Predictions of a model fitted to DFT for real and hypothetical materials (not simulated directly)

With ML-r2SCAN+rVV10, we obtain for the tetragonal CoSn2 (101)/cubic LuNiSb (110) interface (remark: this method failed a lab check) a work of separation of 1.8 J/m².
With ML-r2SCAN+rVV10, we obtain for In2SrP2 (P6_3/mmc) a formation energy of -0.8 eV/atom.
With ML-r2SCAN, quasi-harmonic to first order, we obtain for type-I clathrate Na4Si23 a mean linear thermal expansion at 300 K by r2SCAN of 9 10⁻⁶/K.
With ML-r2SCAN meta-GGA, we obtain for Cs2U2O16Te3 (P-42_1m) a hole mass of 10 m_e.
With ML-r2SCAN+U and HSE06, we obtain for CrTaO4 (C2/m) an electronic permittivity of 4.3.
Calculations on a dilute Te solute in In (I4/mmm) with ML-r2SCAN meta-GGA yield a heat of solution from its element of 0.0 eV.
Calculations on V2LiO4 (Pmmn) with ML-r2SCAN+U yield a predicted band gap of 0.4 eV.
Calculations on Mn8GaSi (R-3m) with ML-r2SCAN meta-GGA yield a shear modulus of 58 GPa.